Output of a DFT surrogate for known or invented materials (not first-principles results).

Crystal, Space group, Case, Method, Remark, Result
CaYCo7Pt3, No. 12, -, ML-PBEsol, -, theoretical density 10.8 g/cc
CsNaOsO4, No. 82, -, ML-r2SCAN+rVV10 shifted to the HSE06 gap, -, optical anisotropy Δn in the long-wavelength limit 0.097
CsRu2P2, No. 139, -, ML-r2SCAN, -, real part ε_1 of the complex permittivity for 633 nm light 8.5
Ca6La2Mn3Ag4Sn, Amm2, -, ML-r2SCAN, -, √⟨v_F²⟩ 2.29 ×10⁵ m/s
Mn3Cr3V2Cl16, No. 1, -, ML-r2SCAN+U shifted to the HSE06 gap, -, absorption threshold for vertical transitions at α = 10 μm⁻¹ 3.31 eV
La3Mg6Sc8Zn2Bi6Ru2, No. 166, -, ML-r2SCAN, -, second-order elastic constant C11 119 GPa
LaAs2, P21/c, Mg on As's site, ML-HSE06, further charges may be stable, trap depth E_c − E_t (−1/0) 0.18 eV
CaRhBi2, No. 129, -, ML-r2SCAN+rVV10, -, magnetic moment per atom 0.000 Bohr magnetons per atom
CaLa3Ga8Cu2Pt6, No. 139, -, ML-r2SCAN, -, ρ × λ (best axis) 10.4 ×10⁻¹⁶ Ω m²
LaMn3P4O17, No. 2, -, ML-r2SCAN+U shifted to the HSE06 gap, -, α_dir(589 nm) 0.0 per μm
Aurivillius-phase Bi2W2O9, No. 60, "N atom occupying an O lattice site, in the growth regime where the defect forms most readily", ML-r2SCAN with HSE06 band edges, further charges may be stable, defect formation energy at the valence band maximum (q = +2) 0.47 eV
La4In2Fe3Pd3O18, No. 12, -, ML-r2SCAN, -, second-order elastic constant C44 65.9 GPa
Hf4TaW7, No. 166, -, ML-r2SCAN, -, energy of cohesion 7.60 eV atom⁻¹
Ca6Sr7H26, No. 12, -, ML-HSE06, -, predicted E_g (direct) 3.38 eV
HgSc2ZrO6, No. 15, -, ML-r2SCAN+rVV10, -, magnetic moment per atom 0.000 Bohr magnetons per atom
Ta2PtSe6, No. 12, -, ML-r2SCAN+rVV10, -, N(E_F) 0.157 per eV per atom
I41/amd TiO2(101) on P4/nmm PbBrF(001), -, -, ML-r2SCAN+rVV10, -, shortest nearest-neighbor distance across the interface 2.80 Å
CaAc6Sc3CO15, No. 12, -, ML-r2SCAN, -, electron density-of-states effective mass 5.1 m₀
KTi(SO4)2, No. 2, -, ML-r2SCAN+U, -, second-order elastic constant C13 17 GPa
CdS/Hg0.4375Cd0.5625S0.6875Te0.3125 heterostructure on Al0.5Ga0.5As0.25Sb0.75(001), -, -, ML-HSE06 with spin–orbit coupling, -, predicted bandgap of Hg0.4375Cd0.5625S0.6875Te0.3125 0.70 eV
Sr2Ca3Zn10Ni2Pt3, No. 186, -, ML-r2SCAN, -, reflectivity at the bottom of the spectral dip 50.9 %
SrCo(VO4)2, No. 12, -, ML-r2SCAN+U shifted to the HSE06 gap, -, predicted absorption onset relative to the band gap 0.155 eV
R-3c AlF3(11-20) on F-43m ZnTe(110), -, -, ML-r2SCAN+rVV10 with HSE06 band edges, -, conduction-band edge of AlF3 above that of ZnTe 1.48 eV
KHgP, No. 5, -, ML-r2SCAN+rVV10, -, specific heat at constant volume at 298 K 0.260 J/(g K)
trigonal SiO2(10-10)/Mg2SiO4(010) heterostructure, -, -, ML-r2SCAN+rVV10 with HSE06 band edges, -, conduction-band edge of SiO2 above that of Mg2SiO4 0.37 eV
Ti2AlC(0001) on a Bi2Te2Se(0001) substrate, -, -, ML-r2SCAN+rVV10, -, shortest nearest-neighbor distance across the interface 2.66 Å
CaS(100)/LaLuO3(100) heterostructure, -, -, ML-r2SCAN+rVV10 with HSE06 band edges, -, conduction-band edge of CaS above that of LaLuO3 -1.96 eV
HgN6, P6/mmm, -, ML-r2SCAN+rVV10, -, magnetic moment per atom 0.000 Bohr magnetons per atom
La2YAl6, No. 191, -, ML-r2SCAN, -, second-order elastic constant C33 108 GPa
non-crystalline C75H3N8Si14 (2.328 g/cc), -, -, ML-r2SCAN+rVV10, a learned potential made the glass; the potential biases the coordination, average number of nearest neighbors per atom 3.2
Ca2PdBiGe, No. 12, -, ML-r2SCAN, -, reflection dip wavelength λ_dip 556 nm
Sr4YLu3O10, Pc, -, ML-r2SCAN, -, refractive index anisotropy (Δn) 0.025